Estimated by a model fitted to DFT

formula  space group  case  method  result
cuprite (Cu2O)  -  Co_i-F_i pair  ML-estimated HSE06  binding energy (positive if they attract) (Fermi level at the conduction band's bottom) 0.34 eV
wurtzite BeO  P63mc  nearest-neighbour configuration of Na on the Be sublattice and As on the O sublattice  ML-predicted HSE06  binding energy of the neutral pair 3.38 eV
zinc-blende InP  -  F_P substitutional defect next to the Na_i defect  surrogate HSE06  binding energy (positive if they attract) (between neutral defects) 0.54 eV
monoclinic HfO2  P21/c  complex of Nb substituting for Hf and Ti replacing a Hf atom  ML-HSE06  pair binding energy (Nb_Hf(0) + Ti_Hf(-1) → Nb_Hf–Ti_Hf(-1)) 0.09 eV
hexagonal GaN  -  one F atom in place of a host N atom next to an extra Na atom between lattice sites  ML-estimated HSE06  binding energy (Fermi level at mid-gap) -1 eV
cubic GaAs  -  Cd substituting for Ga next to Mo at a Ga site  estimated HSE06  energy released by the reaction Cd_Ga(-1) + Mo_Ga(0) → Cd_Ga–Mo_Ga(-1) 0.09 eV
β-Ga2O3  -  As on the Ga site next to substitutional Ti on the Ga sublattice  ML-estimated HSE06  pair binding energy for a Fermi level at mid-gap -0.59 eV
hexagonal La2O3  -  P on the La sublattice next to an interstitial Ni atom  ML-HSE06  binding energy in the neutral charge state 1.2 eV
InGaZnO4  P2/m  interstitial H beside substitutional Ti on the Zn sublattice, an ordered alloy  ML-estimated HSE06  equilibrium binding energy at mid-gap -0.58 eV
rhombohedral LaAlO3  R-3c  substitutional Ti on the La sublattice next to Zn on the Al site  ML-predicted HSE06  binding energy for E_F pinned at mid-gap 0.44 eV
litharge-type SnO  -  La_Sn-N_O complex  ML-predicted HSE06  fixed-charge binding energy for La_Sn(+1) + N_O(-1) → La_Sn–N_O(0) 0.36 eV
hexagonal BN  -  nearest-neighbour configuration of interstitial Ni and Ca substituting for B  estimated HSE06  complex binding energy, Ca_B(+1) + Ni_i(+1) → Ca_B–Ni_i(+2) 1.22 eV
3C-SiC  -  Cl substituting for C paired with a S atom occupying a C site  surrogate HSE06  binding energy (positive if they attract) (Cl_C(+2) + S_C(+2) → Cl_C–S_C(+4)) -1.71 eV
wurtzite ZnO  P63mc  nearest-neighbor pair of Cl on the O site and C substituting for O  ML-HSE06  fixed-charge binding energy (q = +1) 0.23 eV
silicon  -  Be_i interstitial beside Zn replacing a Si atom  ML-estimated HSE06  E_B (neutral) 2.4 eV
Hf0.5Zr0.5O2 in hafnia's polar orthorhombic form, with Hf and Zr in alternate (001) planes  -  substitutional silicon on the zirconium sublattice beside substitutional rhenium on the zirconium sublattice  ML-predicted HSE06  pair binding energy (Re_Zr(+2) + Si_Zr(0) → Re_Zr–Si_Zr(+2)) 0.46 eV